Machine-learning estimates for possibly hypothetical materials.

PaMnGa₄Os₂Rh₂ (C2/m, No. 12) / ML-r2SCAN / G-modulus: 76 GPa
C₇H₄BClF₃KO (P2₁/c, No. 14) / ML-r2SCAN+rVV10 / formation energy per atom: -0.9 eV per atom
δ-MoN-type MoN(0001) covered by Pb(001) / ML-r2SCAN+rVV10 (remark: this method failed a lab check) / interface separation energy: 1.3 J m⁻²
TiS₂ contact to 1L-MoSi₂N₄ / ML-r2SCAN+rVV10 / unrelaxed work of separation W_sep: 0.3 J m⁻²
SrCd(SO₄)₂ (R3̄, No. 148), neutral point defect V_{Sr}, Sr-rich / ML-r2SCAN / E_form: 12.0 eV
CsSnBi (Pnma, No. 62), point defect Fe_{Cs} / ML-r2SCAN with HSE06 band edges (remark: further charges may be stable) / acceptor ionization energy (−/0): 1.3 eV
a-Si₀.₉₁Mg₀.₀₉OxNy (N/(N+O) = 0.06) / an ML model of a learned potential / density (d): 2.3 g cm⁻³
amorphous Ge38S30Te32 / ML-r2SCAN+D3 (remark: a learned potential made the glass) / form. energy: -0.1 eV per atom